Estimates for ideal, clean interfaces

| Compound | Method | Remark | Work of separation [J/m²] |
|---|---|---|---|
| monoclinic Ni$_{3}$Sn$_{4}$(100) on an orthorhombic ZnGeN$_{2}$(010) substrate | estimated r2SCAN+rVV10 | this method failed a lab check: work of separation | 2.17 |
| tetragonal Mo$_{2}$N(001) on an orthorhombic PtGeSe(010) substrate | estimated r2SCAN+rVV10 | this method failed a lab check: work of separation | 2.1 |
| cubic TiRu(100) on a tetragonal AgAlSe$_{2}$(101) substrate | estimated r2SCAN+rVV10 | this method failed a lab check: work of separation | 2.47 |
| L12 Ni$_{3}$Si(110) on a cubic Ni$_{3}$Ge(110) substrate | estimated r2SCAN+rVV10 | - | 5.76 |
| rutile-type RuO$_{2}$(110)–Pb(111) interface | estimated r2SCAN+rVV10 | this method has passed no lab check, and failed one on pairs that react | 1.37 |
| P21/m Zn3Mo2O9(101) on Pa-3 MgTe2(100) | estimated r2SCAN+rVV10 | - | 0.56 |
| Pnma SrNbO3(100) on P-421c Pd4Se(100) | estimated r2SCAN+rVV10 | - | 2.93 |
| hexagonal PtSn(10$\bar{1}$0) on a rhombohedral CdCN$_{2}$(11$\bar{2}$0) substrate | estimated r2SCAN+rVV10 | this method failed a lab check: work of separation | 0.94 |
| monoclinic BiScO$_{3}$(010) on a cubic AgBr(110) substrate | estimated r2SCAN+rVV10 | - | 0.77 |
| tetragonal Sn(110) on a cubic PbS(110) substrate | estimated r2SCAN+rVV10 | this method failed a lab check: work of separation | 0.76 |
| P6/mmm NbAu2(11-20) on Fm-3m Al(110) | estimated r2SCAN+rVV10 | - | 3 |
| Pm-3m HoTl(110) on P42/mnm CrO2(100) | estimated r2SCAN+rVV10 | - | 3.54 |
| Co(0001) on SiO2(001) (α-cristobalite structure) | estimated r2SCAN+rVV10 | this method failed a lab check: a work of adhesion's change between two substrates | 2.03 |
| aluminium diboride-type YB$_{2}$(10$\bar{1}$1)–Ag(001) interface | estimated r2SCAN+rVV10 | this method has passed no lab check, and failed one on pairs that react | 2.03 |
| I4/mmm MoSi2(101) on Fd-3m HfW2(110) | estimated r2SCAN+rVV10 | - | 4.96 |
| C49-type HfSi$_{2}$(111)–Co(0001) interface | estimated r2SCAN+rVV10 | this method has passed no lab check, and failed one on pairs that react | 3.77 |
| Y-terminated aluminium diboride-type YB$_{2}$(11$\bar{2}$1)–In(101) interface | estimated r2SCAN+rVV10 | this method has passed no lab check, and failed one on pairs that react | 1.82 |
| Re-terminated rhenium diboride-type ReB$_{2}$(0001)–Pd(001) interface | estimated r2SCAN+rVV10 | this method has passed no lab check, and failed one on pairs that react | 4.56 |
| full-Heusler Co$_{2}$FeAl(100) on a rhombohedral Ni$_{3}$Se$_{2}$(01$\bar{1}$2) substrate | estimated r2SCAN+rVV10 | - | 2.91 |
| I-4 ZnAl2Se4(100) on Ibam Na3AgO2(001) | estimated r2SCAN+rVV10 | - | 0.43 |
| Immm Ti3B4(001) on I4/m Nb4N5(100) | estimated r2SCAN+rVV10 | - | 3.01 |